| Formula | Space group | Case | Method | Result |
|---|---|---|---|---|
| ZnMgScLa | P4mm, tetragonal | (102) face | ML-RPBE | RPBE adsorption energy of H -0.76 eV |
| Zn9Nb3LaSr | I4/mmm, tetragonal | (112) face | ML-BEEF-vdW, on RPBE's structures | adsorption energy ΔE_C calculated with the BEEF-vdW functional 1.65 eV |
| Mo | Pm-3n, cubic | (100) face | an ML model of the study of adsorption in HSE06 (starting from r2SCAN's structures) | E_ads of CO (HSE06) -2.23 eV |
| Pt3Ba8P | R-3m, rhombohedral | (0001) face | ML-r²SCAN | E_ads(O) from r2SCAN -2.00 eV |
| PtIr8V2La14 | P21/c, monoclinic | (10-1) face | an ML model of the study of adsorption in HSE06+D4 (starting from r2SCAN's structures) | H* adsorption energy ΔE_ads (hybrid DFT, HSE06+D4) -0.91 eV |
| Ta3Ge2 | P4/mbm, tetragonal | (100) face | ML-RPBE | RPBE adsorption energy of H -0.90 eV |
| MgHf2C | P63/mmc, hexagonal | (0001) face | ML-r²SCAN | r²SCAN adsorption energy of OH -3.05 eV |
| Cr2MnThHf2N6 | Cm, monoclinic | (101) face | ML-RPBE | RPBE adsorption energy of H -0.59 eV |